Properties predicted by machine learning for possibly hypothetical materials.

When Mg$_2$Tb$_2$NiMnO$_8$ (Cmme) is calculated with ML-r²SCAN, the bulk modulus is 173 GPa.